Machine-learning estimates, not calculations

- Fd-3m LiZn(100) on top of Fm-3m SrF2(111): surrogate r²SCAN+rVV10 (remark: this method failed a lab check: work of separation) interfacial work of separation 0.49 J m-2
- Sn(100) on Al-ended Ti3AlC2(0001) (312 MAX structure): surrogate r²SCAN+rVV10 (remark: this method has passed no lab check, and failed one on pairs that react) interfacial work of separation 1.53 J m-2
- P63/mmc MnAs(10-10) on top of R-3m PdCoO2(01-15): surrogate r²SCAN+rVV10 interfacial work of separation 1.9 J m-2
- Sr-terminated SrSnO3(010) (orthorhombic perovskite type) with a Cu3Au(111) overlayer: surrogate r²SCAN+rVV10 (remark: this method failed a lab check: a work of adhesion's change between two substrates) interfacial work of separation 0.91 J m-2
- P63/mmc Ti(10-10) on top of P63/mmc Cr2AlC(0001): surrogate r²SCAN+rVV10 interfacial work of separation 5.1 J m-2
- Pm-3m Ti3InN(100) on top of F-43m SiC(110): surrogate r²SCAN+rVV10 (remark: this method failed a lab check: work of separation) interfacial work of separation 3.89 J m-2
- Ag(001) on WSi2(110) (molybdenum disilicide structure): surrogate r²SCAN+rVV10 (remark: this method has passed no lab check, and failed one on pairs that react) interfacial work of separation 2.28 J m-2
- P63/mcm Hf5Al3N(10-10) on Fm-3m BaO(100): surrogate r²SCAN+rVV10 (remark: this method failed a lab check: work of separation) interfacial work of separation 1.27 J m-2